Machine-learning estimates, not calculations

Within ML-estimated HSE06, a vacancy of O next to interstitial Cu in HfO2 [Pca21] (remark: shallow levels aren't counted) is found to have a transition level ε(4-/3-) measured from the VBM of 6.05 eV.
Within surrogate HSE06, a complex of an interstitial N atom and Al-site Sn in corundum (aluminum oxide) (remark: shallow levels aren't counted) is found to have a transition level ε(+/2+) measured from the VBM of 2.3 eV.